Machine-learning estimates, not calculations

Fm-3m YPo(100) on Cmcm ZrSi2(010)
functional: estimated r2SCAN+rVV10
work of separation (WoS): 2.2 J m⁻²

I4/mmm Gd2BiO2(103) on P6_3/mmc Tc(10-10)
functional: estimated r2SCAN+rVV10
work of separation (WoS): 2.5 J m⁻²

Pnma CaTiO3(100) on Fm-3m LaN(100)
functional: estimated r2SCAN+rVV10
work of separation (WoS): 1 J m⁻²

Fm-3m Li3Sb(110) on Pnnm In4Te3(010)
functional: estimated r2SCAN+rVV10
work of separation (WoS): 0.6 J m⁻²